Estimates, from a fitted model

For each compound: ML-estimated thermal conductivity [W m⁻¹ K⁻¹]; ML-estimated Young's modulus [GPa]; ML-estimated highest phonon frequency [wavenumbers]; ML-estimated formation energy [eV/atom]
Sm0.54Cu0.46ZnO3 = 2.90 140 675 -1.96
Mg0.6Cd2.4P2 = 2.38 70 302 -0.35
Al5O12Sc3 = 10.8 300 866 -3.64
SbSe4Tl3 = 0.360 19 219 -0.30
GeMo4Te4 = 1.97 54 305 -0.26
K0.85GdNa0.15W2O8 = 2.92 90 916 -2.69
AgPS2 = 0.72 35 567 -0.26
As4BaK2SiSr2 = 0.95 44 402 -0.94
Ag44As23Eu7 = 6.3 60 202 -0.25
Gd2Zn(MoO4)2(TeO3)2 = 1.32 80 920 -2.22
Y2GeTe = 2.72 100 204 -1.37
Ba3BrCl6LuS = 0.74 40 320 -2.71
FSi2 = 11.3 77 552 -1.12
CaMg(SiS3)2 = 1.92 63 604 -1.36
S5SnY2 = 1.50 90 359 -1.67
CaW0.3Mo0.7O4 = 3.04 90 916 -2.70
BiP = 7.7 59 276 -0.02
P0.83Mo0.17O2 = 3.60 54 1303 -2.12
GeTi = 7.8 200 335 -0.68
BaLaOW = 1.59 60 406 -1.33
As2Cr4EuFe4P12 = 4.74 260 476 -0.54
Cd0.79Be0.21Te = 1.84 45 426 -0.47
OS = 4.33 16 947 -0.85
Mg2Ge0.7Si0.3 = 3.88 110 278 -0.33